Provenance: each value below was estimated by a machine-learned model emulating the named method, and none was calculated or measured. Some random noise has been added.

The dopant segregation energy that estimated DFT (r2SCAN) assigns to a single aluminum atom replacing Si at the SiGe(110) face beneath a layer of Sn (remark: an idealized interface) is -0.35 eV.
The interfacial dopant segregation energy for Ni₃Ge on Si(100) with one niobium atom in an interstitial position at the interface (remark: an idealized interface), according to estimated DFT (r2SCAN), is about -1.81 eV.
As for one copper atom in an interstitial position at the interface of Er₅Si₃ (Mn5Si3 type) on Ge(100) (remark: an idealized interface), the interfacial segregation energy (energy at the preferred interface site, taking the semiconductor interior as zero) with estimated DFT (r2SCAN) comes out at -1.7 eV.
The short answer is that the estimated DFT (r2SCAN) solute segregation energy (energy with the dopant at its preferred interface site less that with it in the semiconductor) for the Yb/Si(111) interface with the tellurium-on-Si substitution (remark: an idealized interface) is -1.2 eV.
Evaluating the dopant segregation energy for a single aluminum interstitial placed at the ZrVSi (relaxed from COD 9008332)-on-Ge(110) interface (remark: an idealized interface) with estimated DFT (r2SCAN) gives about -3.1 eV.
Based on estimated DFT (r2SCAN), the segregation energy (negative when the best interface site is more stable than a site inside the semiconductor) for an extra palladium atom between lattice sites at the interface of Si(110) with an overlayer of Zr₅Ge₃ (remark: an idealized interface) is estimated at about -2.1 eV.
When the Fe_i defect where Rh meets Ge(100) (remark: an idealized interface) is treated with estimated DFT (r2SCAN), the bulk-to-interface segregation energy is -2.8 eV.
At the estimated DFT (r2SCAN) level, the interfacial dopant segregation energy for interstitial vanadium located at the SiGe(100)/Eu (bcc) boundary (remark: an idealized interface) is about -2.5 eV.
The estimated DFT (r2SCAN) prediction for the segregation energy (negative when the best interface site is more stable than a site inside the semiconductor) of the lithium interstitial in the interfacial region of Mo₂B/Si(100) (remark: an idealized interface) is -0.29 eV.
Property: segregation energy; system: an extra sulfur atom between lattice sites at the buried interface of ZrOs (relaxed from COD 1523503)-covered Si(100) (remark: an idealized interface); estimated DFT (r2SCAN) value: about -2.2 eV.
Property: best-site segregation energy; system: NbC on SiGe(110) with the Cu_i defect at the interface (remark: an idealized interface); estimated DFT (r2SCAN) value: -1.7 eV.
Evaluating the segregation energy (energy change on moving the dopant from inside the semiconductor to its most stable interface site) for a single oxygen interstitial in the interfacial region of ZrZn/Ge(110) (remark: an idealized interface) with estimated DFT (r2SCAN) gives -2.82 eV.
Question: For a single cobalt interstitial at the interface of HfN on Si(100) (remark: an idealized interface), what is the segregation energy (minimum dopant energy over interface sites minus its energy within the semiconductor) in estimated DFT (r2SCAN)? Answer: about -1.66 eV.
